Estimates for ideal, clean interfaces

ML-r2SCAN+rVV10 gives the Pm-3m LaZn (100)/I4/mmm Ba2ZrO4 (001) interface (remark: this method failed a lab check: work of separation) an interfacial work of separation of 1.24 J m-2.
ML-r2SCAN+rVV10 predicts that the P-3m1 Ti2O (01-11)/Fm-3m TiN (100) interface has an interfacial work of separation of 2.2 J m-2.
ML-r2SCAN+rVV10 predicts that the Cmcm YGe (010)/R-3m PdCoO2 (01-12) interface has an interfacial work of separation of 2.61 J m-2.
ML-r2SCAN+rVV10 gives P-6m2 MoP(0001) on C2/m Zn2V2O7(021) (remark: this method failed a lab check: work of separation) an interfacial work of separation of 2.51 J m-2.
ML-r2SCAN+rVV10 predicts that Immm LiC(112) on Pnnm FeAs2(010) has an interfacial work of separation of 0.64 J m-2.
ML-r2SCAN+rVV10 predicts that the P-62m Pd2Ge (10-10)/Im-3m Na (110) interface has an interfacial work of separation of 1.66 J m-2.
ML-r2SCAN+rVV10 gives the P21/m HfTe3 (001)/Cmc21 Ca3Ti2O7 (100) interface (remark: this method failed a lab check: work of separation) an interfacial work of separation of 0.47 J m-2.
ML-r2SCAN+rVV10 gives the Pm-3m YMg (100)/Fd-3m PrPt2 (110) interface an interfacial work of separation of 3.49 J m-2.
ML-r2SCAN+rVV10 predicts that the P4/mmm FePt (100)/C2/m Hf2Te (001) interface has an interfacial work of separation of 2.6 J m-2.
ML-r2SCAN+rVV10 gives the I4/mcm CoSn2 (110)/P213 RhSi (110) interface an interfacial work of separation of 2.51 J m-2.
ML-r2SCAN+rVV10 predicts that the Pnnm PtGe2 (110)/P4/mbm Mo3B2 (201) interface has an interfacial work of separation of 2.89 J m-2.
ML-r2SCAN+rVV10 predicts that the Pnma Ca2GeO4 (010)/P4/nmm SrTiN2 (001) interface has an interfacial work of separation of 0.99 J m-2.
ML-r2SCAN+rVV10 predicts that the P-3m1 Ti2O (0001)/Fddd Ag2SO4 (001) interface (remark: this method failed a lab check: work of separation) has an interfacial work of separation of 3.18 J m-2.
ML-r2SCAN+rVV10 predicts that the Cmcm LaRh (001)/F-43m InP (100) interface (remark: this method failed a lab check: work of separation) has an interfacial work of separation of 2.88 J m-2.
ML-r2SCAN+rVV10 predicts that Fm-3m ScS(100) on R-3c Fe2O3(0001) (remark: this method failed a lab check: work of separation) has an interfacial work of separation of 1.86 J m-2.
ML-r2SCAN+rVV10 gives the Pnma SrRuO3 (010)/Cmc21 Bi2GeO5 (100) interface (remark: this method failed a lab check: work of separation) an interfacial work of separation of 1.87 J m-2.